Machine-learning estimates, not calculations

orthorhombic Si2N2O, Te on the N sublattice immediately neighbouring N at a site normally held by O by estimated HSE06 => neutral binding energy 4.06 eV
bixbyite In2O3 (space group Ia-3), nearest-neighbor pair of Mo replacing an In atom and Ca at an In site by ML-estimated HSE06 (remark: shallow levels aren't counted) => +2/+1 charge-state transition energy above the VBM 2.02 eV
Hf0.5Zr0.5O2 in hafnia's polar orthorhombic form, with Hf and Zr in alternate (001) planes, Zn substituting for Zr with a single Y atom replacing Hf as its nearest neighbour by ML-estimated HSE06 => binding energy with the Fermi level at the conduction band's bottom -0.32 eV
monoclinic HfO2, complex of Nb substituting for Hf and substitutional Zr on the Hf sublattice by ML-HSE06 (remark: shallow levels aren't counted) => ε(+1/0) − E_V 3.75 eV
BeO (space group P63mc), -2 state of diffusing Se interstitials, wurtzite by ML-estimated r2SCAN => migration barrier 2.31 eV
cubic InP (space group F-43m), 1NN complex of O at an interstitial site with Cd at a site normally held by In by surrogate HSE06 => neutral-state association energy 0.01 eV
c-BN, vanadium at an interstitial site paired with a substitutional P impurity at the N site by surrogate HSE06 hybrid DFT => Eb (P_N× + vanadium_i••• -> (P_N–vanadium_i)•••, > 0 is attractive) 0.53 eV
4H-SiC, nearest-neighbor pair of Si on the C site and Ge at a C site by ML-predicted HSE06 => binding energy of the neutral pair -0.14 eV
β-Si3N4, nearest-neighbor pair of a Sn atom occupying a Si site and Ge in place of one Si atom by surrogate HSE06 => pair binding energy for a Fermi level at the valence band's top -0.09 eV
sapphire (Al2O3), substitutional W on the Al site next to Cl at a site normally held by O by estimated HSE06 => binding energy (positive if they attract) (Cl_O(+1) + W_Al(+2) → Cl_O–W_Al(+3)) -0.7 eV
wurtzite AlN, substitutional Ti on the Al site paired with the Ni_i defect at nearest-neighbour distance by ML-estimated HSE06 => binding energy with pair and constituents neutral 0.56 eV
hexagonal La2O3 (space group P-3m1), Sr occupying one La site as a nearest neighbour of Ga occupying one La site by ML-estimated HSE06 => energy lowering upon pairing, Ga_La(-2) + Sr_La(-1) → Ga_La–Sr_La(-3) -0.08 eV
monoclinic ZrO2, one Y atom in place of a host Zr atom paired with an empty Zr lattice site at nearest-neighbour distance by surrogate HSE06 => binding energy (positive if they attract) (Fermi level at mid-gap) -0.5 eV
beta-Ga2O3 (space group C2/m), Mn-on-Ga substitution next to an interstitial H atom by ML-predicted HSE06 => binding energy at E_F = the host's own trapped hole's level -0.67 eV
wurtzite GaN (space group P63mc), O_N-Y_Ga complex by ML-estimated HSE06 => binding energy (positive if they attract) (between neutral defects) 0.45 eV
2H-MoS2 (space group P63/mmc), nearest-neighbour configuration of the Cu_i defect and interstitial K by ML-HSE06 (remark: shallow levels aren't counted) => thermodynamic +2/+1 level above the valence band 0.85 eV
silicon, vacancy on the Si site beside a Pd_Si substitution by ML-estimated HSE06 => E_B (neutral) 2.36 eV
anatase TiO2 (space group I41/amd), complex of an Ag_Ti substitution and a Cl_O substitution by ML-HSE06 (remark: shallow levels aren't counted) => energy of the +2/0 transition above the valence band top 1.26 eV
fcc Pt, Au_Pt–V_Pt pair by ML-predicted r2SCAN => migration barrier 1.4 eV
MgO, N interstitial in charge state +3, rock-salt by ML-r2SCAN => migration barrier 1.28 eV
germanium, -1 state of Au atom at an interstitial site by surrogate HSE06 => long-range migration barrier 0.65 eV
α-quartz SiO2, nearest-neighbor pair of a F_i interstitial and a C interstitial by ML-estimated HSE06 => defect-pair binding energy for C_i(+1) + F_i(-1) → C_i–F_i(0) 2.32 eV
In0.5Ga0.5As, with In and Ga in alternate (001) planes (the real alloy is mostly random), V_As-V_Ga complex by surrogate HSE06 => binding energy (positive if they attract) (Fermi level at mid-gap) 1.61 eV
zinc-blende SiGe, Zn_Ge substitutional defect and O at an interstitial site side by side, an ordered alloy by ML-predicted HSE06 => binding energy of the -2 complex 0.07 eV